According to ML-DFT (r2SCAN), CuFS (space group P-1, #2) has a cV(298 K) of 0.586 J g⁻¹ K⁻¹. According to ML-DFT (r2SCAN), AsFeY (space group P6_3/mmc, #194) has a cV(298 K) of 0.322 J g⁻¹ K⁻¹. According to ML-r2SCAN+rVV10, LiN3Na2Sn3 (space group P31m, #157) has a cV(298 K) of 0.421 J g⁻¹ K⁻¹. According to ML-DFT (r2SCAN), potassium tetrafluoronickelate (K2NiF4) (space group C2/m, #12) has a cV(298 K) of 0.735 J g⁻¹ K⁻¹.